ThMgSbN [P4/nmm]
functional: ML-r²SCAN and r²SCAN+rVV10
high-frequency dielectric constant: 10.5

In3Pd20As6 [Fm-3m], (111) surface
functional: ML-r²SCAN
adsorption energy E_ads of S at the r2SCAN level: -1.13 eV

Fd-3m Ge(110) on Fm-3m TbN(100), fit 2
functional: ML-r²SCAN+rVV10
remark: this method failed a lab check
interfacial work of separation: 0.99 J/m2

ordered AgGaSe0.5S1.5 [C2], neutral missing selenium atom (V_Se), Se-rich
functional: ML-r²SCAN
formation energy E_f: 2.51 eV

C2/m MgV2O6(001) on P63mc CdSe(0001)A
functional: ML-r²SCAN+rVV10 with HSE06 band edges
hole barrier from MgV2O6 into CdSe: -2.37 eV

SrSc2Bi2AsPd3 [C2/m]
functional: ML-r²SCAN
predicted band gap E_g: 0.00 eV

Y3Ge5 (010)/InGaAs2 (100) [zincblende (110)] contact
functional: ML-r²SCAN+rVV10 with HSE06 band edges
remark: this method failed a lab check
n-SBH: 0.07 eV

CuAl2-structured Ta2Si (101)/Pd (111) interface
functional: ML-r²SCAN+rVV10
remark: this method failed a lab check
interfacial work of separation: 4.88 J/m2

Mo6SnTe (molybdenum tin telluride) [P4/nmm]
functional: ML-r²SCAN+rVV10
predicted band gap E_g: 0.00 eV

Bi1 In2 Sb3 Sn6 Te4 [P21/m]
functional: ML-r²SCAN+rVV10
ω_p: 2.60 eV

bilayer LaSe3
functional: ML-r²SCAN+rVV10
remark: this method failed a lab check
work of adhesion: 0.343 J/m2

monolayer PdSe2 on TaN(110)
functional: ML-r²SCAN+rVV10 with HSE06 band edges
remark: this method failed a lab check
n-SBH: 1.19 eV

TbHg (110) on YGa2 (10-11)
functional: ML-r²SCAN+rVV10
remark: this method failed a lab check
interfacial work of separation: 2.12 J/m2

RbIrO3 (rubidium iridium oxide) [Pn-3]
functional: ML-HSE06
predicted band gap E_g: 0.84 eV

a-Si0.58Al0.32B0.1O1.79
functional: ML-r²SCAN
remark: a learned potential made the glass
zero-frequency dielectric constant: 4.68

AlVTiO6 [P42nm], at 300 K
functional: ML-r²SCAN+U
isotope-pure lattice thermal conductivity (LTC): 5.0 W m-1 K-1

Hg0.375Zn0.3125Mg0.3125S0.4375Se0.3125Te0.25/Hg0.625Zn0.375S on InP(001)
functional: ML-HSE06 with spin–orbit coupling
remark: this method failed a lab check
hole barrier from Hg0.375Zn0.3125Mg0.3125S0.4375Se0.3125Te0.25 into Hg0.625Zn0.375S: 0.24 eV

wurtzite-structured BeO (10−10)/Re (0001) interface
functional: ML-r²SCAN+rVV10 with HSE06 band edges
n-SBH: 5.35 eV

As3 Ba4 Ca2 Cd2 F4 Sb1 [Cmm2], (010)-oriented surface
functional: ML-r²SCAN
surface energy σ: 0.58 J/m2

trigonal La2O3 (0001) covered by GeSe (100)
functional: ML-r²SCAN+rVV10 with HSE06 band edges
hole barrier from GeSe into La2O3: 2.25 eV

Sr3BiV3O12 (strontium bismuth vanadium oxide) [C2/m], carbon replacing oxygen (C_O)
functional: ML-r²SCAN with HSE06 band edges
remark: further charges may be stable
charge-state transition level (+/0) referenced to the VBM: 2.77 eV

spinel-structured ZnGa2O4 (001)/Ce (111) interface
functional: ML-r²SCAN+rVV10
remark: this method failed a lab check
interfacial work of separation: 2.30 J/m2

amorphous Si91La9 oxide
functional: ML-r²SCAN
remark: a learned potential made the glass
form. energy: -2.99 eV per atom

C1 Li2 N2 [Cmc21]
functional: ML-r²SCAN
r2SCAN-calculated ε_inf: 2.79

Mg(0001) on La2SiO5(−101) (X1 oxyorthosilicate structure)
functional: ML-r²SCAN+rVV10
remark: this method failed a lab check
interfacial work of separation: 0.74 J/m2

CdSe (cadmium selenide) [F-43m]
functional: ML-r²SCAN+rVV10
mean linear CTE at 300 K: 3.4 ppm/°C

Ag6Sn3Ge4Si3P12 [R3]
functional: ML-r²SCAN+rVV10
enthalpy of formation: -0.09 eV per atom

Al1 I1 Te1 [Pbca]
functional: ML-r²SCAN
r2SCAN-calculated ε_inf: 4.93

Er2RhAl4Ge2 (erbium rhodium aluminum germanide) [I4/mmm]
functional: ML-r²SCAN
ω_p: 3.43 eV

a-Zn0.59Sn0.17Ge0.16In0.08O1.37
functional: ML-r²SCAN
remark: a learned potential made the glass
zero-frequency dielectric constant: 13.1

CaLaZn [I4mm]
functional: ML-r²SCAN
enthalpy of formation: -0.18 eV per atom

Fm-3m PbS(100) on Cmcm Sr3Sn2O7(100)
functional: ML-r²SCAN+rVV10 with HSE06 band edges
hole barrier from PbS into Sr3Sn2O7: 2.76 eV